ML-r2SCAN meta-GGA gives sodium zinc antimonide [Pbca] a largest phonon band gap of 2 cm-1.
ML-r2SCAN+rVV10 gives Ge$_{3}$Te$_{2}$Se [C2/m] an E$_{coh}$ (SOC) of 3.22 eV atom⁻¹.
ML-r2SCAN shifted to the HSE06 gap predicts that LiFeAlH6 [P312] has a birefringence Δn at long wavelengths of 0.163.
ML-r2SCAN meta-GGA gives Sr$_{20}$Sn$_{3}$Ge$_{9}$N$_{2}$ [Ima2] a Pugh's ratio B/G of 1.46.
ML-r2SCAN meta-GGA predicts that Hf$_{5}$Si$_{6}$B$_{2}$ [P-3] has a free-carrier plasma energy without interband screening of 3.35 eV.
ML-r2SCAN meta-GGA predicts that a neutral Sb vacancy in Na4ScSbO6 [C2] (Sb-rich) has a change in total magnetic moment of 1.11 μ_B.
ML-r2SCAN+U predicts that CrTiAsO$_{6}$ [Pc] has a largest local moment of 2.41 μ_B.
ML-r2SCAN+rVV10 with HSE06 band edges predicts that cubic SrF$_{2}$ (110) contacted by trigonal Sc$_{2}$C (0001) (remark: this method failed a lab check) has an E$_{F}$ − E$_{v}$ at the interface of 7.73 eV.